Within ML-r2SCAN meta-GGA, the thallium mercury sulfide TlHg3S2 in C2/m is found to have a total intensity of the IR-active modes of 1780 km/mol. Within ML-r²SCAN+U and HSE06, VSiF7 in Immm is found to have a total intensity of the IR-active modes of 3813 km/mol. Within ML-r2SCAN meta-GGA, Ag2Mn3F8 in C2/m is found to have a total intensity of the IR-active modes of 2571 km/mol. Within ML-r2SCAN meta-GGA, the cesium silver sulfide CsAg3S2 in C2/m is found to have a total intensity of the IR-active modes of 1048 km/mol. Within ML-r²SCAN+rVV10 and r²SCAN, the cesium silver hafnium telluride Cs2Ag2HfTe4 in C222 is found to have a total intensity of the IR-active modes of 441 km/mol. BiNi2AlO6 in R3 was studied in ML-r2SCAN meta-GGA, where its total intensity of the IR-active modes equals 6671 km/mol. SrAgScF6 in P42nm was studied in ML-r2SCAN meta-GGA, where its total intensity of the IR-active modes equals 2655 km/mol. Within ML-r2SCAN meta-GGA, NaCl in Fm-3m is found to have a total intensity of the IR-active modes of 253 km/mol. Within ML-r2SCAN meta-GGA, the lithium ruthenium hydride Li4RuH6 in R-3c is found to have a total intensity of the IR-active modes of 9026 km/mol. Within ML-r²SCAN+U and HSE06, Cu3Mn(CO3)(PO4) in P21/m is found to have a total intensity of the IR-active modes of 9147 km/mol. Within ML-r2SCAN meta-GGA, Tl2Bi2(SO3)3F2 in Cm is found to have a total intensity of the IR-active modes of 13040 km/mol. RbAsS6 in Pmn21 was studied in ML-r²SCAN+rVV10 and r²SCAN, where its total intensity of the IR-active modes equals 861 km/mol. CsCu3 in I4/mcm was studied in ML-r2SCAN meta-GGA, where its total intensity of the IR-active modes equals 345 km/mol. the barium strontium calcium fluoride BaSrCaF6 in I4/mmm was studied in ML-r2SCAN meta-GGA, where its total intensity of the IR-active modes equals 2133 km/mol. TiGeW12O25 in P21/c was studied in ML-r²SCAN+U and HSE06, where its total intensity of the IR-active modes equals 36607 km/mol. Ca7Nd16MgO32 in C2/m was studied in ML-r2SCAN meta-GGA, where its total intensity of the IR-active modes equals 30083 km/mol. Within ML-r2SCAN meta-GGA, ZnSe(BN)4 in P42/mcm is found to have a total intensity of the IR-active modes of 9578 km/mol. Within ML-r²SCAN and HSE06, Li5FeCo2SnS8 in Cm is found to have a total intensity of the IR-active modes of 4758 km/mol. Within ML-r2SCAN meta-GGA, Ca3BeO4 in I-42m is found to have a total intensity of the IR-active modes of 5407 km/mol. CsKCe2Te2Se2 in Cm was studied in ML-r²SCAN+rVV10 and HSE06, where its total intensity of the IR-active modes equals 1394 km/mol. Within ML-r²SCAN and HSE06, Rb6V2O4F15 in P1 is found to have a total intensity of the IR-active modes of 5619 km/mol. the strontium niobium oxide SrNb2O6 in C2/m was studied in ML-r2SCAN meta-GGA, where its total intensity of the IR-active modes equals 10532 km/mol. the samarium manganese chromium oxide Sm2MnCrO6 in P21/c was studied in ML-r²SCAN+U and HSE06, where its total intensity of the IR-active modes equals 8982 km/mol. Within ML-r2SCAN meta-GGA, Cd2ScSbO6 in P21/c is found to have a total intensity of the IR-active modes of 8728 km/mol. Within ML-r²SCAN+rVV10 and r²SCAN, Bi2OSe2 in Fmmm is found to have a total intensity of the IR-active modes of 5281 km/mol. Sr2Mg5Si8O22F2 in C2/m was studied in ML-r2SCAN meta-GGA, where its total intensity of the IR-active modes equals 24079 km/mol. Within ML-r²SCAN+U and HSE06, the rubidium nickel chloride RbNiCl3 in Pm-3m is found to have a total intensity of the IR-active modes of 606 km/mol. RbHSO4 in P1 was studied in ML-r2SCAN meta-GGA, where its total intensity of the IR-active modes equals 6157 km/mol. ZnGe2VO6 in P21/c was studied in ML-r²SCAN+U and HSE06, where its total intensity of the IR-active modes equals 6139 km/mol. NaSbF6 in R-3 was studied in ML-r2SCAN meta-GGA, where its total intensity of the IR-active modes equals 1370 km/mol. La2P2S6 in P21/c was studied in ML-r2SCAN meta-GGA, where its total intensity of the IR-active modes equals 2383 km/mol. the barium cadmium oxide BaCdO2 in P-4m2 was studied in ML-r²SCAN+U and HSE06, where its total intensity of the IR-active modes equals 2148 km/mol.